At the ML-r2SCAN meta-GGA level, Ca6Mg3Ni2Sn2Pt24 (I4/mcm) shows a calculated density of 14 g/cm^3.